Estimated by a model fitted to DFT

- orthorhombic Ag₃Sn(001) with a hexagonal Ti₂GaN(0001) overlayer: surrogate r²SCAN+rVV10 ideal work of separation (W_sep) 3.22 J/m2
- hexagonal MoP(101̄1) with an orthorhombic Ru₅Si₃(010) overlayer: surrogate r²SCAN+rVV10 ideal work of separation (W_sep) 3.6 J/m2
- Sn(100)/C49-type TiSi₂(111) interface: surrogate r²SCAN+rVV10 (remark: this method has passed no lab check, and failed one on pairs that react) separation work 1.23 J/m2
- cubic Nb₃Te(110) with an orthorhombic HfSi(110) overlayer: surrogate r²SCAN+rVV10 ideal work of separation (W_sep) 4.53 J/m2